ML-hybrid DFT (HSE06) predicts that Mn2CaK2F12 (space group I-42d, tetragonal) has a predicted band gap of 4.97 eV. ML-hybrid DFT (HSE06) gives Sn5Sc6 (space group Ibam, orthorhombic) a predicted band gap of 0.00 eV. ML-hybrid DFT (HSE06) gives Ti7Cr2O17 (space group P-1, triclinic) a predicted band gap of 2.90 eV. ML-hybrid DFT (HSE06) predicts that Ir2Ti (space group Immm, orthorhombic) has a predicted band gap of 0.00 eV. ML-hybrid DFT (HSE06) gives Mn2OSe (space group Fd-3m, cubic) a predicted band gap of 1.90 eV. ML-hybrid DFT (HSE06) predicts that CoAg3Br2F6 (space group P-1, triclinic) has a predicted band gap of 0.14 eV. ML-hybrid DFT (HSE06) predicts that RbLiN2H4 (space group P6_222, hexagonal) has a predicted band gap of 3.70 eV. ML-GW (G0W0@r²SCAN) predicts that NbSnYO6 (space group P2_1/c, monoclinic) has a predicted band gap of 5.23 eV. ML-hybrid DFT (HSE06) gives Mn4SrBa3F16 (space group P-43m, cubic) a predicted band gap of 5.15 eV. ML-hybrid DFT (HSE06) gives CoAsS (cobalt sulfarsenide) (space group P2_1/c, monoclinic) a predicted band gap of 1.03 eV. ML-hybrid DFT (HSE06) predicts that Bi15FeV16O64 (space group I-4m2) has a predicted band gap of 3.46 eV. ML-hybrid DFT (HSE06) gives ReGa3Tl6CsF23 (space group P2/c, monoclinic) a predicted band gap of 2.56 eV.